Rough figures, taken from calculations and perturbed at random

monoclinic HfO2 (space group P21/c), La_Hf-Ta_Hf complex; approximate HSE06 (remark: the host may rearrange around La_Hf–Ta_Hf(+2)); transition level for +2/+1 relative to the VBM -0.01 eV